# Approximate values from a learned model (not first-principles results)

With ML-r2SCAN meta-GGA, we obtain for Ca3CdO4 (Cmmm) (remark: without LO-TO splitting) a top zone-centre optical mode of 487 cm^-1.

With ML-r2SCAN meta-GGA, we obtain for the (100) surface of In24PdGe5O48 (P2/m) a surface energy γ of 1.01 J m⁻².

Calculations on a Na2BaSi4(0 1 0) slab (Ima2) with ML-r2SCAN meta-GGA yield a surface energy γ of 0.39 J m⁻².

With an ML model of a learned potential, we obtain for glassy 37.6MgO·36.5SiO2·10.5Al2O3·15.5TiO2 a density of 2.82 g/cm3.

Calculations on Ca6Sn13Te20 (P4/mmm) with ML-r2SCAN+rVV10 yield a B_0 of 43.0 GPa.

With ML-r2SCAN+rVV10, we obtain for an ordered Ge0.9375Si0.0625H4(1 -1 0) slab (P1) a surface energy γ of 0.07 J m⁻².

Calculations on Hf6MnIn2 (P-62m) with ML-r2SCAN meta-GGA yield a B_0 of 107 GPa.

Calculations on Pb on O-terminated diamond(001) with ML-r2SCAN meta-GGA yield a specific interfacial energy of -1.76 J m⁻².

With ML-r2SCAN meta-GGA, we obtain for Ba3LaBi2O9 (R3m) a ΔE_f of -2.36 eV per atom.

With ML-r2SCAN meta-GGA, we obtain for Sr2SiO4 (P-3m1) a r2SCAN high-frequency relative permittivity of 2.89.

Calculations on Sr3CuMnO6 (P2_1) with ML-r2SCAN meta-GGA yield a ΔE_f of -2.45 eV per atom.

Calculations on the (21-31) surface of Nb2Ga3Al5Si2 (P321) with ML-r2SCAN meta-GGA yield a WF of 4.26 eV.

With ML-r2SCAN meta-GGA, we obtain for a dilute W solute in In (P63/mmc) a heat of solution ΔH_sol from the pure element of 3.18 eV.

Calculations on Fm-3m Ar(100) on Cmcm MgTi2O5(001) with ML-r2SCAN+rVV10 with HSE06 band edges yield a hole barrier from Ar into MgTi2O5 of -4.19 eV.

With ML-r2SCAN+rVV10, we obtain for amorphous Ta48Al32Zr16La4 oxynitride with 8% N (remark: a learned potential made the glass) a formation energy relative to the pure elements of -3.06 eV per atom.

Calculations on SrCu (Cmcm) with ML-r2SCAN meta-GGA yield a bulk resistivity at room temperature of 14.8 μΩ cm.

With ML-HSE06 hybrid DFT, we obtain for glassy As46Sb27Se27 (remark: a learned potential made the glass) an estimated electronic gap not counting tail states of 1.54 eV.

Calculations on a Sc2Co3Ge(20-21) slab (P6_3/mmc) with an ML model of the study of adsorption in HSE06+D4 (starting from r2SCAN's structures) yield an adsorption energy ΔE_N calculated with HSE06+D4 of -1.94 eV.

Calculations on MgFe2Ge10 (Cmcm) with ML-r2SCAN meta-GGA yield a G of 55 GPa.

Calculations on Tl on c-BN(110) with ML-r2SCAN meta-GGA yield a specific interfacial energy of 3.49 J m⁻².

Calculations on Cr(110) (Im-3m) on top of Ga2O3(100) (C2/m) with ML-r2SCAN+rVV10 (remark: this method failed a lab check) yield a work of separation W_sep of 1.76 J m⁻².

With ML-r2SCAN meta-GGA, we obtain for an OsAs2(0 1 0) slab (Pnnm) (from the bulk band edges) an IP of 5.62 eV.

Calculations on NaZn2AlO4 (P-1) with ML-r2SCAN meta-GGA yield a r2SCAN high-frequency relative permittivity of 3.11.

With ML-HSE06 hybrid DFT, we obtain for the (211) surface of MgS (Pm-3m) (from the bulk band edges) an IP of 5.94 eV.